Example 2.3. NaCu2HSe2O7 has an ML-estimated highest zone-center phonon frequency of 1369 cm⁻¹.
Example 2.3. Be(SbO3)2 has an ML-estimated Debye temperature of 619 kelvins.
Example 2.3. P213 Ir0.993Pd0.009Os0.006Sb0.993S0.993 has an ML-estimated hardness of 21.2 gigapascals.
Example 2.3. Mg3F2Al18 has an ML-estimated formation enthalpy of -0.46 eV/atom.
Example 2.3. Cu0.75Ag0.2InTe1.88Se0.12 (I-42d) has an ML-estimated fundamental band gap of 0.95 electronvolts.
Example 2.3. MoNaO3 (Pnma) has an ML-estimated fundamental band gap of 1.10 electronvolts.
Example 2.3. CaAsCu0.59Au0.41 has an ML-estimated work function φ of 3.00 eV.
Example 2.3. Zr2SGa has an ML-estimated coefficient of linear thermal expansion of 9.4 10⁻⁶/K.
Example 2.3. AlGaSe has an ML-estimated fundamental band gap of 1.49 electronvolts.
Example 2.3. BaCu2GeO4 has an ML-estimated fundamental band gap of 1.26 electronvolts.
Example 2.3. Ge4TeSO12 has an ML-estimated ε_0 of 10.2.
Example 2.3. Sr12Ge17(Tl4O29)2 has an ML-estimated fundamental band gap of 0.01 electronvolts.